Estimated by a model fitted to DFT

When Rb2HgO2(001) [I4/mmm] on a sodium bismuthate (0001) [R-3] substrate is calculated with ML-r2SCAN+rVV10, the ideal work of separation is 0.56 J/m².

When R-3m NaYS2(10-14) on Pm-3m PbTiO3(100) is calculated with ML-r2SCAN+rVV10, the ideal work of separation is 1.77 J/m².

We ran ML-r2SCAN+rVV10 on P63/mcm Zr5Al3C(10-10) on Pm-3m UO3(110) (remark: this method failed a lab check: work of separation) and found that its ideal work of separation is 2.64 J/m².

We ran ML-r2SCAN+rVV10 on neodymium(0001) [P63/mmc] on a strontium(10-10) [P63/mmc] substrate and found that its ideal work of separation is 1.12 J/m².

We ran ML-r2SCAN+rVV10 on scandium digermanide (021) [Cmcm] on a magnesium metagermanate (110) [C2/c] substrate (remark: this method failed a lab check: work of separation) and found that its ideal work of separation is 0.97 J/m².

We ran ML-r2SCAN+rVV10 on R-3m RbSmS2(10-11) on P-3m1 HfS2(0001) and found that its ideal work of separation is 0.24 J/m².

When Cmcm ZrSi2(001) on P-62m TaN(10-11) is calculated with ML-r2SCAN+rVV10, the ideal work of separation is 2.84 J/m².

We ran ML-r2SCAN+rVV10 on sodium(110) [Im-3m] on a zinc orthostannate (010) [Imma] [spinel (110)] substrate (remark: this method failed a lab check: work of separation) and found that its ideal work of separation is 2.31 J/m².

When barium peroxide (001) [I4/mmm] on a lead titanate (210) [P4mm] substrate is calculated with ML-r2SCAN+rVV10, the ideal work of separation is 1.04 J/m².

We ran ML-r2SCAN+rVV10 on titanium diboride (0001) [P6/mmm] on a Sb2TeSe2(0001) [R3m] substrate (remark: this method failed a lab check: work of separation) and found that its ideal work of separation is 2.88 J/m².

When Fd-3m NdMg2(111) on P63/mmc Nb2GaC(0001) is calculated with ML-r2SCAN+rVV10, the ideal work of separation is 3.05 J/m².

We ran ML-r2SCAN+rVV10 on the titanium dioxide (110) (rutile type)/ruthenium aluminide (110) interface (remark: this method failed a lab check: a work of adhesion's change between two substrates) and found that its ideal work of separation is 1.64 J/m².

When PtSn(10-10) [P63/mmc] on a niobium monoboride (010) [Cmcm] substrate is calculated with ML-r2SCAN+rVV10, the ideal work of separation is 3.25 J/m².

We ran ML-r2SCAN+rVV10 on TaRu(101) [P4/mmm] on a Li2AgSb(100) [F-43m] substrate (remark: this method failed a lab check: work of separation) and found that its ideal work of separation is 2.14 J/m².

When palladium(100) [Fm-3m] on a molybdenum(100) [Im-3m] substrate is calculated with ML-r2SCAN+rVV10, the ideal work of separation is 4.87 J/m².

We ran ML-r2SCAN+rVV10 on dimolybdenum boride (101) [I4/mcm] on a Mn2Au(110) [I4/mmm] substrate and found that its ideal work of separation is 3.47 J/m².

We ran ML-r2SCAN+rVV10 on tungsten carbide (10-11) [P-6m2] on an yttrium phosphate (110) [I41/amd] substrate (remark: this method failed a lab check: work of separation) and found that its ideal work of separation is 1.18 J/m².

When V3S(110) [I-42m] on a nickel(100) [Fm-3m] substrate is calculated with ML-r2SCAN+rVV10, the ideal work of separation is 3.61 J/m².

We ran ML-r2SCAN+rVV10 on ditungsten boride (001) [I4/mcm] on a LaCuO3(01-12) [R-3c] substrate and found that its ideal work of separation is 6.57 J/m².

We ran ML-r2SCAN+rVV10 on Fm-3m CaS(100) on F-43m SiGe(110) and found that its ideal work of separation is 0.53 J/m².

We ran ML-r2SCAN+rVV10 on P4/mmm TaRu(111) on P3121 Te(10-10) (remark: this method failed a lab check: work of separation) and found that its ideal work of separation is 2.91 J/m².

We ran ML-r2SCAN+rVV10 on I4/mcm BaTe2(112) on F-43m VFeSb(110) and found that its ideal work of separation is 2.02 J/m².

We ran ML-r2SCAN+rVV10 on TbHg(110) [Pm-3m] on a NdCd(110) [Pm-3m] substrate and found that its ideal work of separation is 2.3 J/m².

We ran ML-r2SCAN+rVV10 on molybdenum mononitride (10-10) [P63mc] on a lead sulfide (110) [Fm-3m] substrate (remark: this method failed a lab check: work of separation) and found that its ideal work of separation is 1.3 J/m².

We ran ML-r2SCAN+rVV10 on cesium hexachlorostannate (111) [Fm-3m] on a potassium bromate (11-20) [R3m] substrate and found that its ideal work of separation is 0.26 J/m².

We ran ML-r2SCAN+rVV10 on Pt3Ge2(100) [Pnma] on a vanadium aluminum carbide (0001) [P63/mmc] substrate and found that its ideal work of separation is 4.45 J/m².

When gold(I) iodide (001) [P42/ncm] on a tin telluride (100) [Fm-3m] substrate is calculated with ML-r2SCAN+rVV10, the ideal work of separation is 0.25 J/m².

When indium(110) [I4/mmm] on a thallium hexachloroplatinate (110) [Fm-3m] substrate is calculated with ML-r2SCAN+rVV10 (remark: this method failed a lab check: work of separation), the ideal work of separation is 0.47 J/m².

When niobium diarsenide (10-1) [C2/m] on a silver(111) [Fm-3m] substrate is calculated with ML-r2SCAN+rVV10, the ideal work of separation is 1.51 J/m².

We ran ML-r2SCAN+rVV10 on P4/mcc NbTe4(100) on Pm-3m HfIr3(111) and found that its ideal work of separation is 2.06 J/m².

When Ta4AlC3(0001) [P63/mmc] on an Y3Ge5(011) [Fdd2] substrate is calculated with ML-r2SCAN+rVV10, the ideal work of separation is 3.56 J/m².

When lead(100) [Fm-3m] on a silver subfluoride (01-11) [P-3m1] substrate is calculated with ML-r2SCAN+rVV10, the ideal work of separation is 1.08 J/m².